Learned estimates of DFT results:

[ML-r2SCAN+rVV10 with HSE06 band edges] monolayer MoS2 on Ru(10-11) (remark: this method failed a lab check): electron barrier = 0.8 eV
[ML-r2SCAN+rVV10 with HSE06 band edges] Ru(101̄0) contact to 1L InSe (remark: this method failed a lab check): electron barrier = 1.0 eV
[ML-r2SCAN+rVV10 with HSE06 band edges] Td-MoTe₂ contact to 1L ZrS₂ (remark: this method failed a lab check): electron barrier = 0.3 eV
[ML-r2SCAN+rVV10 with HSE06 band edges] Fe(100) contact to 1L antimonene (remark: this method failed a lab check): electron barrier = 1.0 eV
[ML-r2SCAN+rVV10 with HSE06 band edges] monolayer α-In2Se3 (octahedral In down) on NiSi2(110) (remark: this method failed a lab check): electron barrier = -0.4 eV
[ML-r2SCAN+rVV10 with HSE06 band edges] Cu(110) contact to 1L SnS₂ (remark: this method failed a lab check): electron barrier = 0.6 eV
[ML-r2SCAN+rVV10 with HSE06 band edges] Cu(111) contact to 1L PdSe₂ (remark: this method failed a lab check): electron barrier = 0.9 eV
[ML-r2SCAN+rVV10 with HSE06 band edges] Ru(0001) contact to 1L PtTe₂ (remark: this method failed a lab check): electron barrier = 1.0 eV
[ML-r2SCAN+rVV10 with HSE06 band edges] WSi₂(110) contact to 1L SnSe (remark: this method failed a lab check): electron barrier = 0.6 eV
[ML-r2SCAN+rVV10 with HSE06 band edges] CoSi₂(110) contact to 1L Sb₂Te₃ (remark: this method failed a lab check): electron barrier = -0.1 eV
[ML-r2SCAN+rVV10 with HSE06 band edges] monolayer TiS3 on W(110) (remark: this method failed a lab check): electron barrier = -0.1 eV
[ML-r2SCAN+rVV10 with HSE06 band edges] TiN(100) contact to 1L GaSe (remark: this method failed a lab check): electron barrier = 0.3 eV
[ML-r2SCAN+rVV10 with HSE06 band edges] monolayer GeSe on W(100) (remark: this method failed a lab check): electron barrier = 1.0 eV
[ML-r2SCAN+rVV10 with HSE06 band edges] monolayer ZrS2 on Au(111) (remark: this method failed a lab check): electron barrier = 0.3 eV
[ML-r2SCAN+rVV10 with HSE06 band edges] Sb(0001) contact to 1L α-In₂Se₃ (tetrahedral In down) (remark: this method failed a lab check): electron barrier = 0.4 eV
[ML-r2SCAN+rVV10 with HSE06 band edges] HfSiS contact to 1L ZrS₂ (remark: this method failed a lab check): electron barrier = 0.3 eV
[ML-r2SCAN+rVV10 with HSE06 band edges] VN(100) contact to 1L SnSe₂ (remark: this method failed a lab check): electron barrier = 0.0 eV
[ML-r2SCAN+rVV10 with HSE06 band edges] Ti₂CCl₂ contact to 1L ZrNCl (remark: this method failed a lab check): electron barrier = 0.3 eV
[ML-r2SCAN+rVV10 with HSE06 band edges] AuIn₂(111) contact to 1L PtS₂ (remark: this method failed a lab check): electron barrier = 0.8 eV
[ML-r2SCAN+rVV10 with HSE06 band edges] Fe(110) contact to 1L GaSe (remark: this method failed a lab check): electron barrier = 0.8 eV
[ML-r2SCAN+rVV10 with HSE06 band edges] Os(0001) contact to 1L BiOCl (remark: this method failed a lab check): electron barrier = -0.1 eV
[ML-r2SCAN+rVV10 with HSE06 band edges] PtTe contact to 1L PtSe₂ (remark: this method failed a lab check): electron barrier = 0.8 eV
[ML-r2SCAN+rVV10 with HSE06 band edges] Ir(110) contact to 1L GeSe (remark: this method failed a lab check): electron barrier = 0.8 eV